formula & space group & theory & Young's modulus [GPa] \\
\hline
rhombohedral Sr$_{2}$Pt$_{5}$B$_{2}$ (strontium platinum boride) & R$\bar{3}$m & ML-r2SCAN meta-GGA & 168 \\
orthorhombic Sc$_{2}$CsN$_{3}$ (scandium cesium nitride) & Immm & ML-r2SCAN meta-GGA & 118 \\